Machine-learning estimates, not calculations

{"compound": "monoclinic HfO2", "system": "substitutional Fe on the Hf site paired with substitutional Sc on the Hf site", "method": "ML-estimated DFT-HSE06", "remark": "shallow levels aren't counted", "E(-2/-3) - E_VBM [eV]": 3.63}
{"compound": "monoclinic Ga2O3", "system": "substitutional B on the Ga site paired with Cu in an interstitial position", "method": "ML-DFT-HSE06", "remark": "shallow levels aren't counted", "E(+3/+2) - E_VBM [eV]": 0.22}